Machine-learning estimates, not calculations

P63/mmc Tc(10-11) on Pm-3m LiTl(100) by ML-predicted r2SCAN+rVV10 => work of separation 2.4 J/m²
Cd(0001) on Al2O3(01−12) (corundum structure) by ML-predicted r2SCAN+rVV10 (remark: this method failed a lab check: a work of adhesion's change between two substrates) => work of separation 0.6 J/m²
Ba2CaWO6(101) [I4/m] covered by Ta2GaC(0001) [P63/mmc] by ML-predicted r2SCAN+rVV10 (remark: this method failed a lab check: work of separation) => work of separation 1 J/m²
I41md TaP(101) on Pnma SrIn2O4(001) by ML-predicted r2SCAN+rVV10 (remark: this method failed a lab check: work of separation) => work of separation 1.5 J/m²
Ag2SO4(001) [Fddd] covered by BaF2(111) [Fm-3m] by ML-predicted r2SCAN+rVV10 => work of separation 0.6 J/m²
ZnS(110) [F-43m] covered by Ir2Si(010) [Pnma] by ML-predicted r2SCAN+rVV10 (remark: this method failed a lab check: work of separation) => work of separation 1.4 J/m²
NbB2(0001) [P6/mmm] covered by Ni3N(0001) [P6322] by ML-predicted r2SCAN+rVV10 => work of separation 5.4 J/m²
RbAlF4(100) [P4/mbm] covered by ZrS2(0001) [P-3m1] by ML-predicted r2SCAN+rVV10 => work of separation 0.2 J/m²
P21/m ZrTe3(10-1) on I-42d CdGeAs2(100) by ML-predicted r2SCAN+rVV10 (remark: this method failed a lab check: work of separation) => work of separation 0.5 J/m²
La(001) on Si2N2O(110) (sinoite structure) by ML-predicted r2SCAN+rVV10 (remark: this method failed its lab check) => work of separation 2.5 J/m²
LaAlO3(10-14) [R-3c] covered by TiIr3(110) [Pm-3m] by ML-predicted r2SCAN+rVV10 (remark: this method failed a lab check: work of separation) => work of separation 2.2 J/m²
Hf3Ge2(110) [P4/mbm] covered by Ti5Si3(10-10) [P63/mcm] by ML-predicted r2SCAN+rVV10 => work of separation 4 J/m²
CaCl2(100) [Pnnm] covered by CaTe(100) [Fm-3m] by ML-predicted r2SCAN+rVV10 => work of separation 0.3 J/m²
Nb2O5(100) [C2/c] covered by ZrB2(0001) [P6/mmm] by ML-predicted r2SCAN+rVV10 (remark: this method failed a lab check: work of separation) => work of separation 3.8 J/m²
Y2BiO2(001) [I4/mmm] covered by Re(0001) [P63/mmc] by ML-predicted r2SCAN+rVV10 => work of separation 2.9 J/m²
NaInS2(10-11) [R-3m] covered by YCuS2(001) [Pnma] by ML-predicted r2SCAN+rVV10 => work of separation 0.5 J/m²